Estimates for ideal, clean interfaces

Formula & Theory & Remark & Work of separation [J/m^2] \\
\hline
tungsten disilicide (001)/titanium silicon carbide (0001) interface & surrogate r2SCAN+rVV10 & - & 4.72 \\
cesium azide (110)/tin diselenide (0001) interface & surrogate r2SCAN+rVV10 & - & 0.15 \\
titanium(III) oxide (11-20)/magnesium hydride (100) interface & surrogate r2SCAN+rVV10 & this method failed a lab check: work of separation & 2.17 \\
copper disulfide (100)/β-Co(100) interface & surrogate r2SCAN+rVV10 & - & 2.53 \\